Within ML-r²SCAN+rVV10 with HSE06 band edges, cubic TbHg (100) on top of tetragonal La2Pd2O5 (111) (remark: this method failed a lab check; 4f levels left out) is found to have an electron barrier of 0.77 eV.

Fm-3m TiN(100) on Pca21 HfO2(210) was studied in ML-r²SCAN+rVV10 with HSE06 band edges (remark: this method failed a lab check), where its electron barrier equals 1.67 eV.

cubic NbN (100) on top of cubic CsBr (110) was studied in ML-r²SCAN+rVV10 with HSE06 band edges (remark: this method failed a lab check), where its electron barrier equals 1.44 eV.

W (110) [Im-3m] on top of cubic CdS (110) was studied in ML-r²SCAN+rVV10 with HSE06 band edges (remark: this method failed a lab check), where its electron barrier equals -0.26 eV.

Within ML-r²SCAN+rVV10 with HSE06 band edges, cubic YP (100) on top of rhombohedral BiAlO3 (11-20) (remark: this method failed a lab check) is found to have an electron barrier of 0.78 eV.

Within ML-r²SCAN+rVV10 with HSE06 band edges, orthorhombic Ti3B4 (001) on top of orthorhombic BaCu2Se2 (001) (remark: this method failed a lab check) is found to have an electron barrier of 0.75 eV.

cubic Au (111) on top of trigonal SrZn2P2 (10-11) was studied in ML-r²SCAN+rVV10 with HSE06 band edges (remark: this method failed a lab check), where its electron barrier equals 0.96 eV.

cubic PrPt2 (110) on top of orthorhombic GeSe (100) was studied in ML-r²SCAN+rVV10 with HSE06 band edges (remark: this method failed a lab check; 4f levels left out), where its electron barrier equals 0.53 eV.

Within ML-r²SCAN+rVV10 with HSE06 band edges, tetragonal Ti2N (110) on top of trigonal Ba5Ta4O15 (0001) (remark: this method failed a lab check) is found to have an electron barrier of 0.35 eV.

cubic LaSe (100) on top of orthorhombic ZrO2 (110), fit 3 was studied in ML-r²SCAN+rVV10 with HSE06 band edges (remark: this method failed a lab check), where its electron barrier equals 0.81 eV.

I41md TaAs(001) on P21/c La2SiO5(100) was studied in ML-r²SCAN+rVV10 with HSE06 band edges (remark: this method failed a lab check), where its electron barrier equals 1.64 eV.

Within ML-r²SCAN+rVV10 with HSE06 band edges, cubic TiW (110) [bcc (110)] on top of cubic LaN (100) (remark: this method failed a lab check) is found to have an electron barrier of -0.56 eV.